Estimated by a model fitted to DFT

P63/mmc La(0001) on P-3m1 MgI2(0001); ML-predicted r2SCAN+rVV10 (remark: this method failed a lab check: work of separation); ideal work of separation 0.33 J/m²